Estimates for ideal, clean interfaces

ML-estimated r2SCAN+rVV10 run on rhombohedral LaCuO3(11-20) on rhombohedral AgScO2(0001) (remark: this method failed a lab check: work of separation) finished: work of separation (WoS) = 1.3 J m-2
ML-estimated r2SCAN+rVV10 run on cubic Ir2P(111) on hexagonal BN(0001) (remark: this method failed a lab check: work of separation) finished: work of separation (WoS) = 0.3 J m-2
ML-estimated r2SCAN+rVV10 run on hexagonal Hf5Ge3(10-10) on hexagonal Zr5Ge3(10-10) finished: work of separation (WoS) = 4.6 J m-2
ML-estimated r2SCAN+rVV10 run on cubic V3Sn(100) on orthorhombic TiB(001) finished: work of separation (WoS) = 4.6 J m-2
ML-estimated r2SCAN+rVV10 run on cubic LaSn3(111) on rhombohedral PtTe(0001) finished: work of separation (WoS) = 1 J m-2
ML-estimated r2SCAN+rVV10 run on monoclinic Pd7Se2(001) on cubic SrN2O6(100) (remark: this method failed a lab check: work of separation) finished: work of separation (WoS) = 0.4 J m-2
ML-estimated r2SCAN+rVV10 run on P-3m1 Sb2Te(0001) on P63/mmc PdTe(10-10) finished: work of separation (WoS) = 0.4 J m-2
ML-estimated r2SCAN+rVV10 run on AgMg(110) deposited on β-silicon nitride-structured Si3N4(0001) (remark: this method failed its lab check) finished: interfacial cleavage energy = 1.7 J m-2
ML-estimated r2SCAN+rVV10 run on V(110) deposited on LiF(001) (remark: this method failed a lab check: a work of adhesion's change between two substrates) finished: interfacial cleavage energy = 0.3 J m-2
ML-estimated r2SCAN+rVV10 run on SiC(100) (F-43m) on tetragonal CsAgO(110) finished: work of separation (WoS) = 0.9 J m-2
ML-estimated r2SCAN+rVV10 run on hexagonal Ti(0001) on orthorhombic BiVO4(001) (remark: this method failed a lab check: work of separation) finished: work of separation (WoS) = 4.2 J m-2
ML-estimated r2SCAN+rVV10 run on I4/mcm TiSb2(112) on P63mc BeO(0001)A (remark: this method failed a lab check: work of separation) finished: work of separation (WoS) = 1.5 J m-2
ML-estimated r2SCAN+rVV10 run on Pm-3m TmAu(111) on Pm-3m YPd3(111) finished: work of separation (WoS) = 2.8 J m-2
ML-estimated r2SCAN+rVV10 run on cubic Tm2O3(110) on cubic SrMnO3(110) finished: work of separation (WoS) = 1.5 J m-2
ML-estimated r2SCAN+rVV10 run on Sr(111) on BeO(11−20) (wurtzite structure) (remark: this method failed a lab check: a work of adhesion's change between two substrates) finished: interfacial cleavage energy = 0.4 J m-2
ML-estimated r2SCAN+rVV10 run on V(110) deposited on Ta2C(0001) (remark: this method has passed no lab check, and failed one on pairs that react) finished: interfacial cleavage energy = 5.5 J m-2
ML-estimated r2SCAN+rVV10 run on tetragonal MoB(001) on cubic RbCl(100) (remark: this method failed a lab check: work of separation) finished: work of separation (WoS) = 0.4 J m-2
ML-estimated r2SCAN+rVV10 run on Cmcm TiSi2(010) on Pa-3 PdAs2(110) finished: work of separation (WoS) = 2.3 J m-2
ML-estimated r2SCAN+rVV10 run on P6/mmm YCu5(10-10) on P63/mmc MoTe2(0001) (remark: this method failed a lab check: work of separation) finished: work of separation (WoS) = 1.2 J m-2
ML-estimated r2SCAN+rVV10 run on Ce(111) deposited on B-terminated TaB2(0001) (remark: this method has passed no lab check, and failed one on pairs that react) finished: interfacial cleavage energy = 4.8 J m-2
ML-estimated r2SCAN+rVV10 run on I4/mmm Sr2TiO4(001) on F-43m AgI(110) finished: work of separation (WoS) = 0.3 J m-2
ML-estimated r2SCAN+rVV10 run on tetragonal CoGa3(111) on hexagonal MgB2(10-11) finished: work of separation (WoS) = 1.9 J m-2
ML-estimated r2SCAN+rVV10 run on W(110) (Pm-3n) on monoclinic Ta6S(001) finished: work of separation (WoS) = 6.4 J m-2
ML-estimated r2SCAN+rVV10 run on hexagonal CaP(10-10) on tetragonal AlGaAs2(100) [zincblende (110)] finished: work of separation (WoS) = 1.2 J m-2
ML-estimated r2SCAN+rVV10 run on hexagonal C(0001) on rhombohedral AlF3(10-11) (remark: this method failed a lab check: work of separation) finished: work of separation (WoS) = 0.2 J m-2
ML-estimated r2SCAN+rVV10 run on orthorhombic Pd3S(001) on orthorhombic PtSi(011) finished: work of separation (WoS) = 2.8 J m-2
ML-estimated r2SCAN+rVV10 run on cubic Au(100) on hexagonal Ni3N(10-11) finished: work of separation (WoS) = 3.5 J m-2
ML-estimated r2SCAN+rVV10 run on cubic Ta3Al2C(100) on tetragonal IrO2(110) finished: work of separation (WoS) = 4.5 J m-2
ML-estimated r2SCAN+rVV10 run on tetragonal WB(001) on cubic Pd(111) finished: work of separation (WoS) = 4.4 J m-2
ML-estimated r2SCAN+rVV10 run on rhombohedral Sr3V2O8(0001) on trigonal MgO2H2(0001) finished: work of separation (WoS) = 1 J m-2
ML-estimated r2SCAN+rVV10 run on tetragonal WB(112) on rhombohedral Ni3S2(10-11) finished: work of separation (WoS) = 2.4 J m-2
ML-estimated r2SCAN+rVV10 run on Pnma NiGe(101) on F-43m BeTe(110) (remark: this method failed a lab check: work of separation) finished: work of separation (WoS) = 1 J m-2